Estimates, from a fitted model

compound | ML-estimated band gap [eV]
Li2MnSi4O10 | 5.55
Ba0.94Ca0.06Co2P2O8 | 3.59
CdAg2SiSe4 | 2.01
K2Mn4Te3O12 | 3.03
Cs3Sb2Br3.78I5.22 | 2.16
Zn3Ag2S4 | 2.45
LiNd(WO4)2 | 4.24
orthorhombic CsLaCd0.25Hg0.75Te3 (No. 63) | 1.83
Y2Er4K2Ag2S11 | 2.30
Cu0.3072Ag0.0128Bi2Se3 | 0.66
Cu0.75Ag0.25CSNI0.01 | 3.71
BaCu2Ge0.7Sn0.3S4 | 2.33
Ba4Ca3B10O22 | 6.01
Cu2CdGe0.97Sn0.03S4 | 1.96
monoclinic Rb2Te3Mo2.82Cr0.18O16 (No. 5) | 2.77
La2TlAl6BiTe15 | 0.95
Rb2HfBr6 | 3.97
Ni2W3O8 | 1.86
Ca1.97Sn3B0.03O8 | 4.10
Ta2Tl3AgS12 | 1.58
Rb4Nd3CrTe2S6 | 1.66
Mo0.1W0.9Se2 | 1.60
Li14CaNb3Te2N9 | 2.65
ZnH4NCl3 | 5.82